At the ML-DD-r²SCANH with spin-orbit coupling level, Al2CsNbO6 in Pmn21 shows an estimated band gap of 7.36 eV.
At the ML-hybrid DFT (HSE06) level, AgKN2O6 in Pc shows an estimated band gap of 4.37 eV.